Output of a DFT surrogate for known or invented materials

* MgMn2Ge4O12 (space group No. 5): ML-r2SCAN+U energy of formation -2.0 eV/atom